crystalline IrTi on amorphous Al2O3 with 2 O/nm² between them
functional: ML-r2SCAN
remark: a learned potential made the glass
unrelaxed work of separation: 3.35 J m-2